crystal & method & remark & result \\
\hline
Al$_{0.125}$Ga$_{0.875}$As$_{0.5625}$Sb$_{0.4375}$/Ge$_{0.25}$Si$_{0.75}$ interface, strained to GaAs (110) & ML-HSE06 + spin-orbit coupling & this method failed a lab check & CBO (Si$_{0.75}$Ge$_{0.25}$ − Al$_{0.125}$Ga$_{0.875}$As$_{0.5625}$Sb$_{0.4375}$) -0.27 eV \\
Ga$_{0.5}$Al$_{0.5}$P/GaP$_{0.6875}$As$_{0.3125}$ interface, strained to AlAs$_{0.5}$P$_{0.5}$ (001) & ML-HSE06 + spin-orbit coupling & this method failed a lab check & CBO (GaAs$_{0.3125}$P$_{0.6875}$ − Al$_{0.5}$Ga$_{0.5}$P) 0.35 eV \\
Al$_{0.9375}$Ga$_{0.0625}$As$_{0.125}$P$_{0.875}$/Al$_{0.8125}$Ga$_{0.1875}$As$_{0.875}$P$_{0.125}$ interface, strained to GaAs (110) & ML-HSE06 + spin-orbit coupling & this method failed a lab check & CBO (Al$_{0.8125}$Ga$_{0.1875}$As$_{0.875}$P$_{0.125}$ − Al$_{0.9375}$Ga$_{0.0625}$As$_{0.125}$P$_{0.875}$) 0.30 eV \\
Ge/Ge$_{0.03125}$Si$_{0.96875}$ interface, strained to GaAs$_{0.4375}$P$_{0.5625}$ (001) & ML-HSE06 + spin-orbit coupling & this method failed a lab check & CBO (Si$_{0.96875}$Ge$_{0.03125}$ − Ge) -0.65 eV \\